## β-In0.5Al0.5GaO3/β-Ga1.25Al0.75O3 heterojunction on β-Ga2O3(−201)
an ML model of a dielectric-dependent hybrid with spin–orbit coupling results
remark: this method failed a lab check
valence band offset of β-Al0.5In0.5GaO3 with respect to β-Al0.75Ga1.25O3: 0.51 eV

## PbSn0.25Hf0.75O3/KTaO3 heterojunction on LaScO3(001)
an ML model of a dielectric-dependent hybrid with spin–orbit coupling results
remark: this method failed a lab check
valence band offset of PbHf0.75Sn0.25O3 with respect to KTaO3: 0.70 eV

## BaTi0.5Sn0.5O3/SrSnO3 heterojunction on BaSnO3(001)
an ML model of a dielectric-dependent hybrid with spin–orbit coupling results
remark: this method failed a lab check
valence band offset of BaSn0.5Ti0.5O3 with respect to SrSnO3: 0.43 eV

## PbSn0.75Zr0.25O3/SrSnO3 heterojunction on LaScO3(001)
an ML model of a dielectric-dependent hybrid with spin–orbit coupling results
remark: this method failed a lab check
valence band offset of PbZr0.25Sn0.75O3 with respect to SrSnO3: 1.15 eV

## PbTi0.75Zr0.25O3/Pb0.5Ba0.5TiO3 heterojunction on SrTiO3(001)
an ML model of a dielectric-dependent hybrid with spin–orbit coupling results
remark: this method failed a lab check
valence band offset of PbZr0.25Ti0.75O3 with respect to Ba0.5Pb0.5TiO3: 0.06 eV

## CaHfO3/Ba0.5Sr0.5Hf0.5Ge0.5O3 on KTaO3(001)
an ML model of a dielectric-dependent hybrid with spin–orbit coupling results
remark: this method failed a lab check
valence band offset of CaHfO3 with respect to Ba0.5Sr0.5Hf0.5Ge0.5O3: -0.06 eV

## β-Al0.25In0.5Ga1.25O3/β-AlIn0.5Ga0.5O3 on β-Ga2O3(001)
an ML model of a dielectric-dependent hybrid with spin–orbit coupling results
remark: this method failed a lab check
valence band offset of β-Al0.25In0.5Ga1.25O3 with respect to β-AlIn0.5Ga0.5O3: 0.16 eV

## LaGaO3/Sr0.5Ba0.5HfO3 heterojunction on Sr0.5Pb0.5SnO3(001)
an ML model of a dielectric-dependent hybrid with spin–orbit coupling results
remark: this method failed a lab check
valence band offset of LaGaO3 with respect to Ba0.5Sr0.5HfO3: 0.48 eV

## Sr0.5Pb0.5Sn0.75Ti0.25O3/Pb0.5Ba0.5HfO3 heterojunction on PrScO3(001)
an ML model of a dielectric-dependent hybrid with spin–orbit coupling results
remark: this method failed a lab check
valence band offset of Sr0.5Pb0.5Sn0.75Ti0.25O3 with respect to Ba0.5Pb0.5HfO3: 0.09 eV

## β-Al0.75In0.5Ga0.75O3/β-Al0.25Ga1.75O3 on β-Al0.5Ga1.5O3(010)
an ML model of a dielectric-dependent hybrid with spin–orbit coupling results
remark: this method failed a lab check
valence band offset of β-Al0.75In0.5Ga0.75O3 with respect to β-Al0.25Ga1.75O3: 0.06 eV

## Pb0.5Sr0.5SnO3/Sr0.5Ba0.5HfO3 heterojunction on BaSnO3(001)
an ML model of a dielectric-dependent hybrid with spin–orbit coupling results
remark: this method failed a lab check
valence band offset of Sr0.5Pb0.5SnO3 with respect to Ba0.5Sr0.5HfO3: 0.77 eV

## SrSnO3/Na0.5Ag0.5SbO3 on KTaO3(001)
an ML model of a dielectric-dependent hybrid with spin–orbit coupling results
remark: this method failed a lab check
valence band offset of SrSnO3 with respect to Na0.5Ag0.5SbO3: -1.27 eV

## β-Al1.25In0.5Ga0.25O3/β-Al0.5In0.25Ga1.25O3 on β-Ga2O3(001)
an ML model of a dielectric-dependent hybrid with spin–orbit coupling results
remark: this method failed a lab check
valence band offset of β-Al1.25In0.5Ga0.25O3 with respect to β-Al0.5In0.25Ga1.25O3: -0.18 eV

## Ca0.5Pb0.5Zr0.5Sn0.5O3/LaScO3 heterojunction on KTaO3(001)
an ML model of a dielectric-dependent hybrid with spin–orbit coupling results
remark: this method failed a lab check
valence band offset of Ca0.5Pb0.5Zr0.5Sn0.5O3 with respect to LaScO3: 0.87 eV

## KTaO3/YLuO3 heterojunction on NdGaO3(001)
an ML model of a dielectric-dependent hybrid with spin–orbit coupling results
remark: this method failed a lab check
valence band offset of KTaO3 with respect to YLuO3: -0.67 eV

## AgTaO3/Ba0.5Sr0.5Sn0.25Ti0.75O3 heterojunction on BiAl0.25Sc0.75O3(001)
an ML model of a dielectric-dependent hybrid with spin–orbit coupling results
remark: this method failed a lab check
valence band offset of AgTaO3 with respect to Ba0.5Sr0.5Sn0.25Ti0.75O3: 0.58 eV

## NaSbO3/Pb0.5Ba0.5ZrO3 heterojunction on PrScO3(001)
an ML model of a dielectric-dependent hybrid with spin–orbit coupling results
remark: this method failed a lab check
valence band offset of NaSbO3 with respect to Ba0.5Pb0.5ZrO3: -1.17 eV

## β-Al0.5In0.5GaO3/β-Al1.25Ga0.75O3 on β-Al0.5In0.25Ga1.25O3(010)
an ML model of a dielectric-dependent hybrid with spin–orbit coupling results
remark: this method failed a lab check
valence band offset of β-Al0.5In0.5GaO3 with respect to β-Al1.25Ga0.75O3: 0.28 eV

## PbGe0.75Ti0.25O3/BiGaO3 heterojunction on LaAl0.5Ga0.5O3(001)
an ML model of a dielectric-dependent hybrid with spin–orbit coupling results
remark: this method failed a lab check
valence band offset of PbTi0.25Ge0.75O3 with respect to BiGaO3: -0.04 eV

## La0.5Y0.5Al0.5In0.5O3/SrSnO3 on NaSbO3(001)
an ML model of a dielectric-dependent hybrid with spin–orbit coupling results
remark: this method failed a lab check
valence band offset of La0.5Y0.5Al0.5In0.5O3 with respect to SrSnO3: 0.64 eV

## β-Al0.5In0.5GaO3/β-AlIn0.25Ga0.75O3 on β-Al0.5In0.25Ga1.25O3(−201)
an ML model of a dielectric-dependent hybrid with spin–orbit coupling results
remark: this method failed a lab check
valence band offset of β-Al0.5In0.5GaO3 with respect to β-AlIn0.25Ga0.75O3: 0.46 eV

## KSb0.5Nb0.5O3/K0.5Ag0.5Nb0.75Sb0.25O3 heterojunction on GdScO3(001)
an ML model of a dielectric-dependent hybrid with spin–orbit coupling results
remark: this method failed a lab check
valence band offset of KNb0.5Sb0.5O3 with respect to K0.5Ag0.5Nb0.75Sb0.25O3: -0.50 eV

## KNbO3/CaSn0.75Hf0.25O3 heterojunction on SrTiO3(001)
an ML model of a dielectric-dependent hybrid with spin–orbit coupling results
remark: this method failed a lab check
valence band offset of KNbO3 with respect to CaHf0.25Sn0.75O3: 0.63 eV

## β-Ga1.75In0.25O3/β-AlGaO3 heterojunction on β-Al1.5Ga0.5O3(010)
an ML model of a dielectric-dependent hybrid with spin–orbit coupling results
remark: this method failed a lab check
valence band offset of β-In0.25Ga1.75O3 with respect to β-AlGaO3: 0.05 eV

## PbTiO3/LaAl0.75Y0.25O3 on SrTiO3(001)
an ML model of a dielectric-dependent hybrid with spin–orbit coupling results
remark: this method failed a lab check
valence band offset of PbTiO3 with respect to LaAl0.75Y0.25O3: 1.20 eV

## Sr0.5Pb0.5Zr0.75Ti0.25O3/SrTiO3 heterojunction on Ba0.5Sr0.5TiO3(001)
an ML model of a dielectric-dependent hybrid with spin–orbit coupling results
remark: this method failed a lab check
valence band offset of Sr0.5Pb0.5Zr0.75Ti0.25O3 with respect to SrTiO3: 0.67 eV

## LaSc0.25Ga0.75O3/SrSnO3 heterojunction on PbSn0.75Ti0.25O3(001)
an ML model of a dielectric-dependent hybrid with spin–orbit coupling results
remark: this method failed a lab check
valence band offset of LaGa0.75Sc0.25O3 with respect to SrSnO3: 0.66 eV

## Sr0.5Ca0.5Zr0.75Ti0.25O3/LaInO3 heterojunction on La0.5Y0.5ScO3(001)
an ML model of a dielectric-dependent hybrid with spin–orbit coupling results
remark: this method failed a lab check
valence band offset of Sr0.5Ca0.5Zr0.75Ti0.25O3 with respect to LaInO3: -0.51 eV

## SrGeO3/NaNbO3 on SrTiO3(001)
an ML model of a dielectric-dependent hybrid with spin–orbit coupling results
remark: this method failed a lab check
valence band offset of SrGeO3 with respect to NaNbO3: 0.27 eV

## BiSc0.5Al0.5O3/Na0.5K0.5TaO3 heterojunction on KTaO3(001)
an ML model of a dielectric-dependent hybrid with spin–orbit coupling results
remark: this method failed a lab check
valence band offset of BiAl0.5Sc0.5O3 with respect to K0.5Na0.5TaO3: 0.67 eV

## Ag0.5Na0.5TaO3/Ba0.5Pb0.5Zr0.75Ge0.25O3 heterojunction on SrHfO3(001)
an ML model of a dielectric-dependent hybrid with spin–orbit coupling results
remark: this method failed a lab check
valence band offset of Na0.5Ag0.5TaO3 with respect to Ba0.5Pb0.5Zr0.75Ge0.25O3: -0.13 eV

## PbTiO3/BaSn0.5Hf0.5O3 heterojunction on PbZr0.25Ti0.75O3(001)
an ML model of a dielectric-dependent hybrid with spin–orbit coupling results
remark: this method failed a lab check
valence band offset of PbTiO3 with respect to BaHf0.5Sn0.5O3: 1.52 eV